In place of calculations or measurements, all entries below give a machine-learned model's estimate of what the named method would yield. Some random noise has been added.

With the ML-estimated HSE06 functional, the binding energy (neutral pair relative to its separate neutral parts, positive if bound) for an adsorbed Cu atom and Co occupying one W site in adjacent positions in the monolayer WSe2 lattice works out to about 2.25 eV.
The ML-estimated HSE06 functional places the neutral-state binding energy for the first-neighbour pair formed by S on the O sublattice and interstitial S in MgO at about 0.1 eV.
Q: What is the ML-estimated HSE06 complex binding energy (sum of the two neutral formation energies minus that of the neutral pair) for Ni substituting for Ge with O substituting for Ge as its nearest neighbour in Ge (Fd-3m)? A: 1.2 eV.
The short answer is that the ML-estimated HSE06 pair stabilization energy (energy saved by combining two neutral defects into a neutral complex) for the B_Ge substitutional defect directly beside an extra Nb atom between lattice sites in SiGe, ordered as zinc blende (the real alloy is random) is about 1.2 eV.
With the ML-estimated r2SCAN functional, the dopant segregation energy (positive if the dopant prefers the semiconductor interior to every interface site) for one O atom in an interstitial position at the interface of amorphous Al2Mg2O5 on Si(001) (remark: an idealized interface; a learned potential made the glass) works out to about -1.20 eV.
The value we adopt for the ML-estimated HSE06 defect-defect binding energy of the 1NN complex of a single Cl interstitial with the C-on-Cu substitution in Cu2O (remark: all defects neutral) is 1.4 eV.
